Throughout this document, values are a machine-learned model's estimates of what the named functional would produce, not calculations or measurements. Some random noise has been added.

The ML-HSE functional places the Eb (neutral defects, isolated defects minus complex) for the Sc_i-H_i complex in zinc-blende SiGe (alloy in an ordered configuration) at 1.71 eV.
According to ML-HSE, the binding energy (positive if they attract) (between neutral defects) for a Li–O defect pair (Li(Ge)–Oᵢ) in α-germanium equals 1.48 eV.
Estimated trap binding energy (last interstitial only, all species neutral, positive if trapped) for the defect in diamond-cubic Ge made by adding a single Ag interstitial to a vacant site bordered by four S in substitutional positions (ML-HSE): 1.8 eV.
For a system consisting of Co on Ge's site next to interstitial Au in diamond-cubic Ge (Fd-3m), the ML-HSE complex binding energy (neutral pair from neutral constituents, positive = bound) is 1.0 eV.
Within the ML-HSE approximation, the trapping energy (energy released when the neutral cluster binds one more neutral interstitial) for the complex formed when the O interstitial joins a vacancy whose nearest neighbours include two Sb in diamond-cubic Ge (Fd-3m) takes the value 1.6 eV.
If ML-HSE is used for Y_{Ge}-V_{Ge} in diamond-cubic germanium (Fd-3m, cubic), the resulting binding energy (positive if they attract) (between neutral defects) is 3.02 eV.
[ML-HSE] The binding energy (positive if they attract) (between neutral defects) for a complex of the O interstitial and an Al atom occupying a Ge lattice site (O_i–Al_Ge) in zinc-blende Si0.5Ge0.5 (F-43m, cubic, ordered arrangement of the alloy atoms) is 1.06 eV.
The predicted binding energy (positive if they attract) (between neutral defects) for a defect pair of zirconium in an interstitial position and substitutional tungsten in germanium, using ML-HSE, is 1.8 eV.
Going by ML-HSE, the interstitial-to-cluster binding energy for the Pt_i defect trapped by the vacancy-centred Al3V cluster in diamond-cubic germanium (Fd-3m, no. 227) (remark: all defects neutral) should be 3.8 eV.
Note that the ML-HSE binding energy (positive if they attract) (between neutral defects) for the Zr_Si–Nb_Si pair in zincblende GeSi (alloy in an ordered configuration) is 0.3 eV.
For an extra N atom between lattice sites bound to a complex of one vacancy and two Te on adjoining lattice sites in diamond cubic Si (Fd-3m), the ML-HSE trapping energy (energy released when the neutral cluster binds one more neutral interstitial) is about 3.2 eV.
The value we adopt for the ML-HSE E_bind (positive if bound) for neutral pair from neutral constituents of Al on Si's site next to interstitial C in zinc-blende SiGe (F-43m, an ordered alloy) is about 1.2 eV.
Result for Pd on Si's site next to interstitial C in zinc-blende SiGe (F-43m, an ordered alloy), ML-HSE level, pairing energy (neutral pair from neutral constituents, positive = bound): 1.7 eV.
Within ML-HSE, the binding energy (positive if they attract) (between neutral defects) for the Sn_Si–Mn_Si center in Si-I comes to -0.2 eV.
The predicted binding energy E_b (positive means attraction) for neutral defects for Ge-site La neighboring Ge-site La in zinc-blende Si₀.₅Ge₀.₅ (ordered alloy), using ML-HSE, is 1.1 eV.
We consider a vacant site bordered by four Ga in substitutional positions in Ge after capturing interstitial vanadium, for which the ML-HSE interstitial trapping energy (energy before capture minus energy after, neutral charge states throughout) is about 2.2 eV.
